formula	symmetry	system	functional	remark	result
Lu2ZnS4	Fd-3m	Li_Zn defect	ML-DFT-HSE06	further charges may be stable	(0/-1) level relative to the valence band maximum 0.03 eV
In0.6875Al0.3125As0.875P0.125/Cd0.6875Zn0.3125Se interface (substrate: In0.2Ga0.8As(001))	-	-	ML-HSE06 + spin-orbit coupling	this method failed a lab check	conduction band offset E_c(Zn0.3125Cd0.6875Se) − E_c(In0.6875Al0.3125As0.875P0.125) -0.32 eV
In0.6875Al0.3125As0.1875P0.8125/Al0.25Ga0.75As0.375P0.625 on GaAs(001)	-	-	ML-HSE06 + spin-orbit coupling	this method failed a lab check	valence band offset E_v(In0.6875Al0.3125As0.1875P0.8125) − E_v(Al0.25Ga0.75As0.375P0.625) -0.10 eV
Ag2CdSnSeS3	Cm	interstitial H, in the growth that favours it most	ML-r²SCAN+rVV10 with HSE06 band edges	further charges may be stable	energy of defect formation with the Fermi level at the gap centre 1.07 eV
bilayer of Zr2PTe2	-	-	ML-r²SCAN+rVV10	this method failed a lab check	interfacial work of separation 0.361 J/m2
amorphous S42As15Te26Si17	-	-	ML-r²SCAN+D3	a learned potential made the glass	estimated bandgap energy with band tails omitted 1.63 eV
strontium molybdate (SrMoO4)	P2_1/c	H_i defect	ML-DD-RSH-CAM	further charges may be stable	(0/-1) level relative to the valence band maximum 6.47 eV
a-Nb25.4Ca6.4O64.8N3.4	-	-	ML-r²SCAN+rVV10	a learned potential made the glass	modulus of elasticity 73 GPa
CaIn4Ga2	Cmmm	(001) surface	ML-DFT-PBEsol	-	electron work function 3.85 eV
GaAs(110) covered by AuBr(001)	-	-	ML-r²SCAN+rVV10	this method failed a lab check	separation work 0.21 J/m2
silicon triboride (SiB3)	Imma	Al_Si defect	ML-r²SCAN with HSE06 band edges	further charges may be stable	(0/-1) level relative to the valence band maximum 1.13 eV
SmTi2Al20	C2/m	-	ML-DFT-r2SCAN	4f levels left out	estimated E_gap 0.00 eV
Re(0001) covered by Pd3Sn(110)	-	-	ML-r²SCAN+rVV10	this method failed a lab check	separation work 4.04 J/m2
MoSSe monolayer (S side down)/Ru(10-11)	-	-	ML-r²SCAN+rVV10 with HSE06 band edges	this method failed a lab check	n-type Schottky barrier height 0.74 eV
HgCdTe2(001) [zincblende (100)] covered by orthorhombic perovskite BaTiO3(100)	-	-	ML-r²SCAN+rVV10	this method failed a lab check	separation work 0.42 J/m2
IrSi contact on α-Ga2O3(11-20)	-	-	ML-r²SCAN with HSE06 band edges	this method failed a lab check	n-type Schottky barrier height 0.53 eV
Pnma BaCl2(001) on F-43m AlSb(111)A	-	-	ML-r²SCAN+rVV10	this method failed a lab check	separation work 0.56 J/m2
sodium tetraselenophosphate (Na3PSe4)	I-43m	-	ML-DFT-HSE06	-	electronic contribution to the dielectric constant 4.66
(W,Y)O_x-inserted amorphous SiO2/HfO2 (inserted cations: 75% W, 25% Y)	-	-	ML-DFT-r2SCAN	a learned potential made the glass; this method failed a lab check; the HfO2 is largely crystalline	ΔV_th -0.220 V
Rb6TaNb2Ag3S12	P2_1	-	ML-DFT-r2SCAN	-	clamped-ion permittivity ε_∞ computed with the r2SCAN functional 3.93
Sc3FeO6	R-3	-	ML-DFT-r2SCAN	-	electronic contribution to the dielectric constant 4.76
Tb3Ni6Sn5	Immm	-	ML-DFT-r2SCAN	-	formation energy -0.52 eV atom⁻¹
Sr2PrO4	Pbam	-	ML-DFT-r2SCAN	4f levels left out	estimated E_gap 0.00 eV
aluminum-tantalum-boron metallic glass (55 at.% Al, 15 at.% Ta and 30 at.% B)	-	-	ML-DFT-r2SCAN	a learned potential made the glass; the modulus is about 15% above a fully relaxed glass's	modulus of elasticity 154 GPa